Datasheet — Ba2MgP2(H2O5)2
ML-estimated refractive index ........ 1.68